All values below are estimates from a machine-learned model of what the named method would give, not calculations or measurements. Some random noise has been added.

For an extra Ru atom between lattice sites at the interface of Cu on Si(110) (remark: an idealized interface), the solute segregation energy (energy with the dopant at its preferred interface site less that with it in the semiconductor) expected from surrogate r2SCAN is about -1.57 eV.
If you need the segregation energy (final minus initial energy as the dopant leaves the semiconductor interior for the best interface site) for one Zn atom in place of a host Si atom at the interface of Mo3Ge on Si(001) (remark: an idealized interface), surrogate r2SCAN gives -1.1 eV.
Estimated segregation energy per dopant atom for Se on a host lattice site at the Si(111) face beneath a layer of V3Ge (remark: an idealized interface) (surrogate r2SCAN): about -2.1 eV.
Surrogate r2SCAN predicts the segregation energy per dopant atom for the C interstitial sitting between the Yb film and the Si(111) surface (remark: an idealized interface) to be about -0.9 eV.
Surrogate r2SCAN segregation energy per atom (most stable interface position minus a position inside the semiconductor) for an extra Mn atom between lattice sites in the interfacial region of amorphous SiO1.22N0.52/SiGe(001) (remark: an idealized interface; a learned potential made the glass): -1.2 eV.
Entry for Se substituting for Si at the interface between amorphous HfO2 and Si3Ge(001) (remark: an idealized interface; a learned potential made the glass): surrogate r2SCAN bulk-to-interface transfer energy (dopant energy at the best interface site minus that in the semiconductor) = -0.6 eV.
For the bulk-to-interface transfer energy (dopant energy at the best interface site minus that in the semiconductor) of the As-on-Ge substitution at the junction of Ni2P and Ge(001) (remark: an idealized interface), surrogate r2SCAN yields -1.05 eV.
Turning to W on Ge(111) with an interstitial W atom at the interface (remark: an idealized interface), the surrogate r2SCAN best-site segregation energy (interface minus semiconductor interior) amounts to -3.99 eV.
Surrogate r2SCAN puts the segregation energy per atom (most stable interface position minus a position inside the semiconductor) for an extra B atom between lattice sites at the interface of Rh2Si (Co2Si type) on SiGe(001) (remark: an idealized interface) at -3.9 eV.
The surrogate r2SCAN value of the segregation energy (dopant energy at the best interface site minus that inside the semiconductor) for Ga on a host lattice site located at the SiGe(110)/TiSi2 boundary (remark: an idealized interface) is about 0.0 eV.
Surrogate r2SCAN | the NiSi (MnP type)/Ge(001) heterointerface hosting an interstitial Ru atom (remark: an idealized interface) | interfacial segregation energy (energy at the preferred interface site, taking the semiconductor interior as zero) | about -2.6 eV
For the Sn_Si substitutional defect at the interface between Nb3Ge and SiGe(110) (remark: an idealized interface), the surrogate r2SCAN interfacial segregation energy (energy at the preferred interface site, taking the semiconductor interior as zero) is -0.2 eV.
In this work, the segregation energy per dopant atom for substitutional Zn on the Si site where HfIr3 meets Si(111) (remark: an idealized interface) at the surrogate r2SCAN level is about -1.51 eV.
For a single B atom replacing Si at the interface of HfGa3 on Si(110) (remark: an idealized interface), surrogate r2SCAN gives the interfacial segregation energy as about -0.5 eV.
Going by surrogate r2SCAN, the minimum segregation energy (interface minus semiconductor interior, at the most favourable site) for Al on a host lattice site at the boundary between Si(111) and a film of W5Si3 (remark: an idealized interface) should be -1.08 eV.
The surrogate r2SCAN functional places the solute segregation energy (energy with the dopant at its preferred interface site less that with it in the semiconductor) for a single Cu interstitial sitting between the ErAs (rock salt) film and the SiGe(001) surface (remark: an idealized interface) at about -2.6 eV.
Entry for interstitial Mn located at the Si(110)/NbH2 boundary (remark: an idealized interface): surrogate r2SCAN segregation energy (energy change on moving the dopant from inside the semiconductor to its most stable interface site) = -1.79 eV.
The surrogate r2SCAN segregation energy (minimum dopant energy over interface sites minus its energy within the semiconductor) for a substitutional P atom at the buried interface of V3Sn-covered Si(110) (remark: an idealized interface) is -1.1 eV.
